Rough figures, taken from calculations and perturbed at random

Calculations on Ti on Hf's site next to Y on Hf's site in o-HfO2 (Pca21) with approximate HSE06 yield a ε(-1/-2) − E_V of 3.81 eV.

With approximate HSE06, we obtain for the nearest-neighbour configuration of one Ge atom in place of a host Zr atom and an empty Zr lattice site in monoclinic ZrO2 (remark: the host may rearrange around Ge_Zr–v_Zr(0); the host may rearrange around Ge_Zr–v_Zr(-2)) a 0/-2 charge-state transition energy above the VBM of 2.18 eV.

With approximate HSE06, we obtain for O on N's site next to a vacancy of N in Si2N2O (Cmc21) a +2/0 charge-state transition energy above the VBM of 2.08 eV.

With approximate HSE06, we obtain for the As_Si-N_i pair in Si-I a transition level above valence band (+2/0) of -0.02 eV.